Machine-learning estimates, not calculations

## LaMg(111)/BaMoO3(111) interface
ML-estimated r2SCAN+rVV10 results
W_sep: 3.1 J/m²

## I-42m Ag2ZnSnS4(001) on Fdd2 Sr3As4(010)
ML-estimated r2SCAN+rVV10 results
W_sep: 0.8 J/m²